Within ML-r²SCAN+rVV10, InAgGeTe7Se9 [I-4] (temperature: 300) is found to have a direction-averaged phonon thermal conductivity of the isotopically pure crystal at 300 K from the Boltzmann transport equation with r2SCAN of 0.36 W m⁻¹ K⁻¹.

Within ML-r2SCAN, RbLi2(OH)3 [P21/m] is found to have a bulk modulus of 31.5 GPa.

Within ML-r²SCAN with HSE06 band edges, a Bi dopant on a Mo site (Bi_{Mo}) in BaMo4O8(PO4)2 [I-42m] (at the defect's most favorable μ limit) (remark: further charges may be stable) is found to have a defect formation enthalpy with the Fermi energy at midgap of 2.44 eV.

Within ML-HSE06+SOC, the Al0.375Ga0.625As/In0.625Al0.375P heterojunction (substrate: GaAs(110)) (remark: this method failed a lab check) is found to have an Ev(first layer) - Ev(second layer) of 0.39 eV.

a Hf5Ga3 contact to c-BN(001) was studied in ML-r²SCAN with HSE06 band edges (remark: this method failed a lab check), where its Schottky barrier to the conduction band equals 3.01 eV.

Vacancy-mediated Hf self-diffusion in HfSn3O8 [P2] (ion charge: 2, path: the easiest) was studied in ML-r²SCAN+U on a learned potential's paths, where its migration energy barrier equals 3.34 eV.

Cd3MnFe4Ga4S16 [C2/m] was studied in ML-GW (G0W0@HSE06), where its predicted band gap equals 1.68 eV.

Within ML-r2SCAN, ZnFe2SiB2O12 [Pmmn] is found to have a predicted band gap of 0.43 eV.

Within ML-r2SCAN, TaGe18Mo8 [P2/c] is found to have an electron-phonon resistivity at 300 K of 86 μΩ-cm.

Within ML-r²SCAN+rVV10, Rb3Ta2Al2TlTe2Br16 [C2] is found to have a predicted band gap of 1.91 eV.

Within ML-r²SCAN+U+rVV10, Cs5Nb2S4Br9 [Immm] is found to have an electron effective mass of 6.5 m₀.

Within ML-HSE06+SOC, the Si0.125Ge0.875/Ge heterojunction (substrate: Zn0.875Cd0.125Se(001)) (remark: this method failed a lab check) is found to have an Ec(second layer) - Ec(first layer) of -0.01 eV.

a (10-10)-oriented Mg2BeO3 surface [P-62m] (from the bulk band edges) was studied in ML-HSE06, where its IP equals 6.64 eV.

Within ML-r²SCAN+rVV10 with HSE06 band edges, Pbcm PbO(100) on Pnma YAlO3(110) is found to have an Ev(film) - Ev(substrate) of 1.94 eV.

Within ML-r2SCAN, a (0001)-oriented Pd2Zn surface [P63/mmc] is found to have an E_surf of 1.45 J/m².

hafnium silicon tantalum oxide glass (Hf0.74Si0.2Ta0.06O2.03) was studied in ML-r²SCAN+rVV10 (remark: a learned potential made the glass), where its formation energy equals -3.52 eV per atom.

Ge-Se-Si glass (35 at.% Se and 22 at.% Si, balance Ge) was studied in ML-r²SCAN+D3 (remark: a learned potential made the glass), where its formation energy equals -0.09 eV per atom.

Within ML-r²SCAN+rVV10, Cm AlGa3N4(010) [wurtzite (11-20)] on P42/mnm ZnSb2O6(100) (remark: this method failed a lab check) is found to have a work of separation of 2.08 J/m².

Within an ML model of a dielectric-dependent hybrid+SOC, the β-In0.25Ga1.75O3/β-Al0.25In0.25Ga1.5O3 heterojunction (substrate: β-Al0.5Ga1.5O3(−201)) (remark: this method failed a lab check) is found to have an Ev(first layer) - Ev(second layer) of 0.02 eV.

GaNbTe6 [P-1] was studied in ML-r²SCAN+rVV10, where its enthalpy of formation equals -0.28 eV per atom.

Within ML-r²SCAN+rVV10, Te-S-Ba-Sb glass (34 at.% S, 15 at.% Ba and 8 at.% Sb, balance Te) (remark: a learned potential made the glass) is found to have a Young's modulus of 21.5 GPa.

Within ML-r²SCAN+rVV10, P21/c Bi2O3(010)/Fm-3m BaF2(111) (remark: this method failed a lab check) is found to have a work of separation of 0.40 J/m².

Ca5La2Rh3 [Cmc21] was studied in ML-r2SCAN, where its shear modulus G equals 16.0 GPa.

Ta(110) on YTaO4(010) (M′-fergusonite structure) was studied in ML-r²SCAN+rVV10 (remark: this method failed a lab check), where its work of separation equals 1.72 J/m².